# Predictions of a model fitted to DFT (not simulated directly)

[ML-r²SCAN+rVV10] amorphous Al0.73Mg0.27Ox (remark: a learned potential made the glass): formation energy = -3.16 eV/atom
[ML-r²SCAN+rVV10] amorphous Ni50Ti26Bi24 oxide (remark: a learned potential made the glass): formation energy = -2.06 eV/atom
[ML-r²SCAN+rVV10] amorphous Si78Sr14Mg8 oxide (remark: a learned potential made the glass): formation energy = -3.04 eV/atom
[ML-r²SCAN+rVV10] amorphous Ta63Si22Ge15 oxide (remark: a learned potential made the glass): formation energy = -2.83 eV/atom
[ML-r²SCAN+rVV10] amorphous Si60Co40 oxynitride with 49% N (remark: a learned potential made the glass): formation energy = -1.63 eV/atom
[ML-r²SCAN+rVV10] amorphous Ga67Sn27In6 oxide (remark: a learned potential made the glass): formation energy = -1.91 eV/atom
[ML-r²SCAN+rVV10] amorphous P0.61Se0.2S0.11As0.08 (remark: a learned potential made the glass): formation energy = 0.01 eV/atom
[ML-r²SCAN+rVV10] amorphous Hf0.66Y0.26Sr0.08Ox (remark: a learned potential made the glass): formation energy = -3.76 eV/atom
[ML-r²SCAN+rVV10] amorphous Si0.73P0.24Lu0.03Ox (remark: a learned potential made the glass): formation energy = -2.81 eV/atom
[ML-r²SCAN+rVV10] amorphous Ti0.47Ge0.36Nb0.17Ox (remark: a learned potential made the glass): formation energy = -2.64 eV/atom
[ML-r²SCAN+rVV10] amorphous Si56Al35Ga9 oxide (remark: a learned potential made the glass): formation energy = -2.93 eV/atom
[ML-r²SCAN+rVV10] amorphous Al0.4Si0.26Zr0.22Bi0.12Ox (remark: a learned potential made the glass): formation energy = -3.03 eV/atom